This document contains no calculations or measurements, only machine-learned estimates of what each named method would give. Some random noise has been added.

The ML-estimated r2SCAN solute segregation energy (energy with the dopant at its preferred interface site less that with it in the semiconductor) for a single antimony atom replacing Ge at the buried interface of a-Sc0.9Si0.1O1.55-covered Ge (100) (remark: an idealized interface; a learned potential made the glass) is 0.12 eV.
Result for the niobium interstitial at the boundary between SiGe (100) and a film of Os (remark: an idealized interface), ML-estimated r2SCAN level, segregation energy per dopant atom: -2.1 eV.
System: interstitial boron sitting between the La film and the Ge (111) surface (remark: an idealized interface); functional: ML-estimated r2SCAN; interfacial segregation energy: about -3.8 eV.
The value we adopt for the ML-estimated r2SCAN best-site segregation energy (interface minus semiconductor interior) of an interface between Bi and Si (100) containing a single nitrogen interstitial (remark: an idealized interface) is -1.30 eV.
Estimated segregation energy per atom (most stable interface position minus a position inside the semiconductor) for an extra lithium atom between lattice sites in the interfacial region of TiAl3/Si (111) (remark: an idealized interface) (ML-estimated r2SCAN): about -1.2 eV.
